{"compound": "(111)-oriented disodium sulfide surface", "space_group": "Fm-3m, cubic", "method": "ML-r²SCAN+rVV10", "surface energy [J/m²]": 0.38}
{"compound": "Sr5U3O12", "space_group": "P-62m, hexagonal", "method": "ML-DFT (r2SCAN)", "plasma frequency [eV]": 0.41}
{"compound": "F-43m CdSe(111)A on P42/nmc HfO2(001)", "method": "ML-r²SCAN+rVV10 with HSE06 band edges", "valence offset (film less substrate) [eV]": 3.27}
{"compound": "monolayer GeS on MoSi2(110)", "method": "ML-r²SCAN+rVV10", "unrelaxed work of separation [J/m²]": 1.44}